Machine-learning estimates, not calculations

I4/mmm TaNi2(001)/Pm-3m ZrRu(110) stack
functional: estimated r2SCAN+rVV10
work of separation: 4.39 J/m²

P42/nmc ZrO2(100) on Fd-3m C(110)
functional: estimated r2SCAN+rVV10
work of separation: 1.61 J/m²

Pm-3m PrB6(111) on P63/mmc Hf3Al3C5(0001)
functional: estimated r2SCAN+rVV10
work of separation: 2.65 J/m²

Pm-3m HoTl(110)/Pnma SrCaGe(001) stack
functional: estimated r2SCAN+rVV10
remark: this method failed a lab check: work of separation
work of separation: 1.26 J/m²

Pnma Ni2Si(100) on I222 Ag2BaSnS4(001)
functional: estimated r2SCAN+rVV10
remark: this method failed a lab check: work of separation
work of separation: 1.78 J/m²

Cmc2_1 Cs2S3(010)/I4_1/a BaWO4(001) stack
functional: estimated r2SCAN+rVV10
work of separation: 0.3 J/m²

P4_2/mnm V8N(100)/Im-3m Nb(100) stack
functional: estimated r2SCAN+rVV10
work of separation: 4.48 J/m²

Pm-3m BaNbO3(100) on C2/m Hf2Te(100)
functional: estimated r2SCAN+rVV10
work of separation: 1.54 J/m²

Cm ScAl3N4(010) [wurtzite (11-20)]/Pcca BiGaO3(010) stack
functional: estimated r2SCAN+rVV10
work of separation: 1.2 J/m²

Fm-3m TaN(100) on R-3c TeO3(12-32)
functional: estimated r2SCAN+rVV10
remark: this method failed a lab check: work of separation
work of separation: 5.27 J/m²

P-31c Ti3O(10-10) on I4/mcm W5Si3(100)
functional: estimated r2SCAN+rVV10
work of separation: 3.92 J/m²

Fm-3m Ag(111) on Fm-3m BaTe(100)
functional: estimated r2SCAN+rVV10
remark: this method failed a lab check: work of separation
work of separation: 0.74 J/m²